MnAgCl5 (P-1) by ML-r2SCAN+U → intraband plasma frequency 1.31 eV
Ni10Zn4GeN (P-4m2) by ML-r2SCAN meta-GGA → incompressibility 194 GPa
a-Sb41As10Te26Se23 by an ML model of a learned potential → mass density (ρ) 5.65 g/cc
MgCl2 (0001) [P-3m1] on GeS (100) [Pnma] by ML-r2SCAN+rVV10 (remark: this method failed a lab check) → ideal work of separation 0.22 J/m²